# Approximate values from a learned model for real and hypothetical materials (not first-principles results)

When a silver vacancy in silver tetrathiophosphate (Pmn2_1, No. 31) is calculated with ML-r2SCAN with HSE06 band edges (remark: further charges may be stable), the E(0/-) - E_VBM is 0.12 eV.
We ran ML-r²SCAN on NaBiSiO5 (P-1, No. 2) and found that its G is 49 GPa.
We ran ML-GGA-PBEsol on Sc5TiC4 (C2/m, No. 12) and found that its G is 82 GPa.
We ran ML-r2SCAN with HSE06 band edges on Ti on Ga's site in Ag2GaAlS4 (I-4) (in the growth that favours it most) (remark: further charges may be stable) and found that its formation energy (EF = Eg/2) is 0.75 eV.
We ran ML-r²SCAN on Ag2CdSiTeSe3 (Cm, No. 8) and found that its mh is 0.71 mₑ.
We ran ML-r²SCAN on a neutral phosphorus vacancy in KMnO(PO4) (I-4, No. 82) (P-rich) and found that its formation energy is 11.70 eV.
We ran ML-r2SCAN+rVV10 on a learned potential's paths on sulfur vacancy hopping in PbMg7Cd4Zn4S16 (I-4, No. 82) (ion charge: -2, path: the easiest) and found that its Em is 1.26 eV.
We ran ML-r2SCAN+rVV10 on HSrPdTaO6 (C2, No. 5) and found that its G is 49.1 GPa.